Approximate values from a learned model for possibly hypothetical materials:

K3PO4 (TKP) [Pbcn, No. 60] was studied in ML-r2SCAN, where its ε(0) equals 6.9.
Ba4YSc3Ga3BO16 [P-1] (at 300 K) was studied in ML-r2SCAN, where its monoisotopic lattice thermal conductivity equals 2.64 W m⁻¹ K⁻¹.
Within ML-HSE06+SOC, the Al0.0625Ga0.9375As0.0625Sb0.9375–InAs heterointerface grown on GaSb(001) (remark: this method failed a lab check) is found to have a ΔEc (second layer relative to the first layer) of -0.84 eV.
Within ML-r2SCAN, amorphous Ni54Ti46 oxide (remark: a learned potential made the glass) is found to have a static dielectric constant ε0 of 21.3.
Within ML-r2SCAN, the c-BN(110)–ZrVSi interface is found to have an interfacial energy γ of 3.12 J/m².
Within an ML model of a learned potential, amorphous Si62Nd29Al9 oxide is found to have a mass per unit volume of 3.53 g/cm^3.
Ti8P3N [R-3m, No. 166] was studied in ML-r2SCAN, where its rigidity modulus equals 88 GPa.
Within ML-r2SCAN, the (010) surface of Ca4FeIrO8 [Cmmm] is found to have an ionisation energy of 3.43 eV.